Machine-learning estimates, not calculations

At the surrogate r²SCAN+rVV10 level, a film of SmRh (100) on ScSi (001) shows a work of separation W_sep of 3.61 J/m^2. According to surrogate r²SCAN+rVV10, P42/mnm MoO2(101) on Fm-3m Ir(111) has a work of separation W_sep of 2.77 J/m^2. According to surrogate r²SCAN+rVV10, a film of ScGe (001) on Fe (110) has a work of separation W_sep of 2.98 J/m^2. According to surrogate r²SCAN+rVV10, a film of TiSi₂ (010) [Cmcm] on TlInTe₂ (110) (remark: this method failed a lab check: work of separation) has a work of separation W_sep of 1.59 J/m^2. According to surrogate r²SCAN+rVV10, a film of In (110) on SiGe (110) (remark: this method failed a lab check: work of separation) has a work of separation W_sep of 1.53 J/m^2. At the surrogate r²SCAN+rVV10 level, a film of TiSi₂ (001) [Cmcm] on CdCl₂ (0001) (remark: this method failed a lab check: work of separation) shows a work of separation W_sep of 0.28 J/m^2. According to surrogate r²SCAN+rVV10, a film of TiGe₂ (010) on AlAsO₄ (0001) (remark: this method failed a lab check: work of separation) has a work of separation W_sep of 1.09 J/m^2. At the surrogate r²SCAN+rVV10 level, a film of TaSe₃ (001) on Al (110) shows a work of separation W_sep of 1.02 J/m^2. According to surrogate r²SCAN+rVV10, a film of LuIr₂ (100) on Nb₃Te₄ (10-10) has a work of separation W_sep of 2.62 J/m^2. According to surrogate r²SCAN+rVV10, a film of Nb₂C (100) on YCo₅ (10-10) has a work of separation W_sep of 4.72 J/m^2. According to surrogate r²SCAN+rVV10, a film of Au (100) on Hf₃Ge (100) has a work of separation W_sep of 4.08 J/m^2. At the surrogate r²SCAN+rVV10 level, Cmc21 Bi2GeO5(100) on Pnma Sb2S3(100) shows a work of separation W_sep of 0.31 J/m^2.